# A fitted model's guesses for possibly hypothetical materials (not first-principles results)

| crystal | functional | valence offset (film less substrate) [eV] |
|---|---|---|
| tetragonal Ba2ZnN2(110)/cubic InP(110) interface | ML-r2SCAN+rVV10 with HSE06 band edges | -0.17 |